Machine-learning estimates, not calculations

1. IGZO in P2/m, cadmium–lutetium complex (CdZn–LuIn), alloy in an ordered configuration: ML-HSE binding energy (positive if they attract) (Fermi level at mid-gap) 0.05 eV
2. sapphire (alumina), indium–silicon complex (InAl–SiO): surrogate HSE binding energy (positive if they attract) (In_Al(0) + Si_O(+1) → In_Al–Si_O(+1)) 0.71 eV
3. monoclinic ZrO2 in P21/c, In on Zr's site next to interstitial Ni: estimated HSE binding energy (positive if they attract) (Fermi level at mid-gap) 0.53 eV
4. monoclinic hafnium oxide in P2<sub>1</sub>/c, hafnium–oxygen complex (Hf<sub>i</sub>–O<sub>i</sub>): ML-predicted HSE binding energy (positive if they attract) (Fermi level at the conduction band's bottom) 0.03 eV
5. wurtzite gallium nitride in P6<sub>3</sub>mc, lithium–oxygen complex (Li<sub>i</sub>–O<sub>i</sub>): surrogate HSE binding energy (positive if they attract) (Li_i(+1) + O_i(0) → Li_i–O_i(+1)) 0.55 eV
6. GaAs, complex of silicon incorporated on the arsenic sublattice and bromine incorporated on the arsenic sublattice: ML-HSE binding energy (positive if they attract) (Br_As(+2) + Si_As(-1) → Br_As–Si_As(+1)) 0.55 eV
7. beta-gallium oxide in C2/m, carbon–strontium complex (CO–SrGa): ML-HSE binding energy (positive if they attract) (C_O(0) + Sr_Ga(-1) → C_O–Sr_Ga(-1)) -0.59 eV
8. sinoite (disilicon dinitride oxide), oxygen–selenium complex (OSi–SeO): ML-predicted HSE binding energy (positive if they attract) (O_Si(-3) + Se_O(0) → O_Si–Se_O(-3)) 2.95 eV